Estimated by a model fitted to DFT

P(010) [Cmce] on an AlGaAs₂(100) [P-4m2] [zincblende (110)] substrate by estimated r2SCAN+rVV10 → work of separation W_sep 0.24 J/m2
YbIn(100) [Pm-3m] on a GeO₂(100) [P4₂/mnm] substrate by estimated r2SCAN+rVV10 (remark: this method failed a lab check: work of separation) → work of separation W_sep 2.4 J/m2
YPtSb(110) [F-43m] on a CaZrO₃(100) [Pnma] substrate by estimated r2SCAN+rVV10 → work of separation W_sep 1.09 J/m2
Y₂BiO₂(001) [I4/mmm] on a TiRu(110) [Pm-3m] substrate by estimated r2SCAN+rVV10 → work of separation W_sep 2.68 J/m2
PbSe(100) [Fm-3m] on an YNiBi(100) [F-43m] substrate by estimated r2SCAN+rVV10 → work of separation W_sep 1.54 J/m2
BiAlO₃(11-20) [R3c] on a Rb₂Se₃(010) [Cmc2₁] substrate by estimated r2SCAN+rVV10 → work of separation W_sep 0.58 J/m2
SrRuO₃(010) [Pnma] on a LaAlO₃(110) [Pm-3m] substrate by estimated r2SCAN+rVV10 (remark: this method failed a lab check: work of separation) → work of separation W_sep 1.37 J/m2
GeSe(100) [Pnma] on a La₂O₃(01-11) [P-3m1] substrate by estimated r2SCAN+rVV10 → work of separation W_sep 0.66 J/m2
Im-3m Ta(110) on Fm-3m Ir(100) by estimated r2SCAN+rVV10 → work of separation W_sep 6.69 J/m2
P6/mmm HfB2(10-11) on Fm-3m Mg2Si(110) by estimated r2SCAN+rVV10 (remark: this method failed a lab check: work of separation) → work of separation W_sep 2.52 J/m2
TaSe₃(001) [P2₁/m] on an Y₄C₅(010) [Pbam] substrate by estimated r2SCAN+rVV10 → work of separation W_sep 2 J/m2
B(10-11) [R-3m] on a SeO₂(100) [P4₂/mbc] substrate by estimated r2SCAN+rVV10 → work of separation W_sep 2.92 J/m2